AlZr5S6 (C2/m); ML-r2SCAN meta-GGA; hyperbolic bandwidth 0.000 eV
BaMgIn2Sn (Imm2); ML-r2SCAN meta-GGA; hyperbolic bandwidth 0.000 eV